Machine-learning estimates, not calculations

A lanthanum-for-zirconium substitution next to a phosphorus-for-zirconium substitution in monoclinic ordered Hf0.5Zr0.5O2 (space group Pc, #7) (alloy in an ordered configuration) was studied in estimated HSE06 hybrid DFT, where its binding energy (energy released on pairing) for (La(Zr)–P(Zr))⁴⁻ formed from La(Zr)⁻ + P(Zr)³⁻ equals 0.05 eV. Within ML-HSE06 hybrid DFT, Fe on Al's site next to W on Al's site in wurtzite AlN (space group P63mc) is found to have a binding energy (energy released on pairing) for (Fe(Al)–W(Al))²⁺ formed from Fe(Al)⁰ + W(Al)²⁺ of 0.26 eV. A lithium-for-aluminum substitution next to a nitrogen-for-oxygen substitution in sapphire (Al2O3) was studied in ML-estimated HSE06 hybrid DFT, where its binding energy (energy released on pairing) for (Li(Al)–N(O))⁰ formed from Li(Al)⁻ + N(O)⁺ equals 2.34 eV. Within ML-predicted HSE06 hybrid DFT, a magnesium-for-silicon substitution next to a chromium interstitial in quartz (SiO2) (space group P3_221, #154) is found to have a binding energy (energy released on pairing) for neutral defects of 6.49 eV.